Machine-learning estimates (not simulated directly).

ML-r²SCAN run on Na2ZnCl4 in Pnma finished: electron polaron binding = 92 meV
ML-r²SCAN run on CaS6Sb2 in P-31m finished: electron polaron binding = 40 meV
ML-r2SCAN+rVV10 and r2SCAN run on AgS3SrY in Cm finished: electron polaron binding = 55 meV
ML-r2SCAN+rVV10 and r2SCAN run on Cs2Dy2GeSe8Sn in P-1 finished: electron polaron binding = 45 meV
ML-r²SCAN run on CdGeIn2N4 in I-42m finished: electron polaron binding = 15 meV
ML-r²SCAN run on SnIn6B2O8 in Fm-3m finished: electron polaron binding = 46 meV
ML-r2SCAN+rVV10 and r2SCAN run on Se4Tl2Zn3 in Ibam finished: electron polaron binding = 24 meV
ML-r2SCAN+rVV10 and r2SCAN run on As2OSr4 in I4/mmm finished: electron polaron binding = 37 meV
ML-r²SCAN run on GeO5Y2 in Pnnm finished: electron polaron binding = 143 meV
ML-r2SCAN+rVV10 and r2SCAN run on HfS4Sn in P-1 finished: electron polaron binding = 38 meV
ML-r²SCAN run on AlGa2Mo4H12Ir in P21 finished: electron polaron binding = 46 meV
ML-r2SCAN+rVV10 and r2SCAN run on AlAs2K2Na in Ibam finished: electron polaron binding = 20 meV